* orthorhombic Ba2ZnSb2(010) with a tetragonal Mo3B2(100) overlayer: ML-r2SCAN+rVV10 with HSE06 band edges (remark: this method failed a lab check) n-type Schottky barrier 0.1 eV
* rhombohedral YOF(0001) with a hexagonal Zr5Si3(0001) overlayer: ML-r2SCAN+rVV10 with HSE06 band edges (remark: this method failed a lab check) n-type Schottky barrier 1.5 eV